Machine-learning estimates, not calculations

ML-predicted DFT-HSE06 run on ferroelectric orthorhombic hafnium oxide, W_Hf-Y_Hf associate finished: pair binding energy for (W_Hf-Y_Hf)⁻ from W_Hf⁰ + Y_Hf⁻ (isolated defects minus complex) = 0.06 eV
ML-estimated DFT-HSE06 run on zinc oxide, In_Zn-Lu_Zn associate finished: pair binding energy for neutral defects (isolated defects minus complex) = -0.46 eV
ML-estimated DFT-HSE06 run on monoclinic zirconia [P2₁/c, no. 14], Mn_Zr-Cuᵢ associate finished: pair binding energy for (Mn_Zr-Cuᵢ)⁻ from Mn_Zr²⁻ + Cuᵢ⁺ (isolated defects minus complex) = 1.08 eV
ML-estimated DFT-HSE06 run on beta-Si3N4 [P63/m], Ga on N's site next to Ge on Si's site finished: pair binding energy for (Ga_N-Ge_Si)³⁺ from Ga_N³⁺ + Ge_Si⁰ (isolated defects minus complex) = 1.22 eV
estimated DFT-HSE06 run on 4H-silicon carbide, As_C-Sb_Si associate finished: pair binding energy for (As_C-Sb_Si)²⁺ from As_C⁺ + Sb_Si⁺ (isolated defects minus complex) = -0.8 eV
surrogate DFT-HSE06 run on sapphire (alumina), Sn_Al-Fᵢ associate finished: pair binding energy for (Sn_Al-Fᵢ)⁰ from Sn_Al⁺ + Fᵢ⁻ (isolated defects minus complex) = 0.79 eV
surrogate DFT-HSE06 run on α-quartz SiO2 [P3221], Cu on Si's site next to Y on Si's site finished: pair binding energy for neutral defects (isolated defects minus complex) = 1.98 eV
ML-predicted DFT-HSE06 run on gallium nitride, W_Ga-Y_Ga associate finished: pair binding energy for (W_Ga-Y_Ga)⁺ from W_Ga⁺ + Y_Ga⁰ (isolated defects minus complex) = 0.2 eV